Surrogate-model predictions

[ML-predicted r2SCAN] GaAs, P_As + V_As complex [+3], zinc-blende: energy barrier for diffusion (excluding formation) = 1.99 eV
[ML-estimated r2SCAN] Si in Fd-3m, -1 state of Au interstitial, diamond-cubic: diffusion barrier = 0.59 eV
[estimated HSE06] ZrO2 in P42/nmc, interstitially diffusing Ru in charge state +2, tetragonal: activation energy for migration = 2.86 eV
[ML-estimated r2SCAN] SiC in P63mc, Cl migration by the interstitial mechanism, 4H, charge +3: rate-limiting migration barrier = 2.51 eV
[surrogate r2SCAN] GaN in P63mc, Ti migration by the interstitial mechanism, wurtzite, charge 0: migration enthalpy = 1.92 eV
[ML-HSE06] WSe2 in P63/mmc, antimony migration by the interstitial mechanism, bulk 2H, charge -1: migration barrier = 1.22 eV
[ML-predicted r2SCAN] zinc-blende ZnS, interstitial Ga atoms in the +3 charge state: rate-limiting migration barrier = 1.32 eV
[surrogate r2SCAN] rutile TiO2, Mn on the Ti site paired with a Ti vacancy in the -1 charge state: migration energy = 1.95 eV
[ML-r2SCAN] GaSb in F-43m, Re migration by the vacancy mechanism, zinc-blende, on Ga's site, paired with a vacancy of Ga, charge +1: migration barrier = 1.92 eV
[ML-estimated r2SCAN] fluorite CaF2, diffusing Sn interstitials in the 0 charge state: migration barrier = 0.82 eV
[ML-estimated HSE06] HfSiO4 in I41/amd, migration of interstitial Nb, zircon-type, charge +1: energy barrier for diffusion (excluding formation) = 0.73 eV
[ML-predicted r2SCAN] In2O3, +1 state of diffusing Cr interstitials, bixbyite: migration barrier = 0.83 eV
[ML-predicted HSE06] ZnO, interstitial In in charge state +1, wurtzite: migration barrier = 0.93 eV
[estimated r2SCAN] zinc-blende CdTe, diffusing He interstitials in the 0 charge state: migration barrier = 0.51 eV
[ML-estimated r2SCAN] Ga2O3 in C2/m, Pd(i) in the +2 charge state, β-phase: kinetic barrier to long-range diffusion = 0.86 eV
[ML-estimated r2SCAN] Co in P63/mmc, vacancy-mediated sodium diffusion, hcp, on Co's site, paired with a vacancy of Co: hopping barrier for long-range diffusion = 1.25 eV
[estimated r2SCAN] BAs in F-43m, interstitial Br atom, q = -1, zinc-blende: migration barrier = 1.43 eV
[ML-estimated HSE06] AlN, Te interstitial, q = 0, wurtzite: energy barrier for diffusion (excluding formation) = 1.42 eV
[ML-predicted r2SCAN] Y2O3 in Ia-3, interstitial I diffusion, bixbyite, charge -1: migration barrier = 1.43 eV
[ML-estimated r2SCAN] Al2O3 in R-3c, Re interstitial with charge +2, corundum: long-range migration barrier = 3.51 eV
[estimated r2SCAN] cuprite Cu2O, P interstitial with charge +5: hopping barrier for long-range diffusion = 1.53 eV
[ML-r2SCAN] ZnSe, Nb_Zn bound to a nearest-neighbour Zn vacancy with charge -1, zinc-blende: migration barrier = 1.63 eV
[ML-estimated r2SCAN] BeO in P63mc, fluorine hopping via vacancies, wurtzite, on O's site, paired with a vacancy of O, charge +1: hopping barrier for long-range diffusion = 4.74 eV
[ML-r2SCAN] Au in Fm-3m, lithium hopping via vacancies, fcc, on Au's site, paired with a vacancy of Au: migration barrier = 0.4 eV